{"compound": "RhPtZnP", "space_group": "F-43m", "method": "ML-r2SCAN", "lowest plasmon energy [eV]": 19}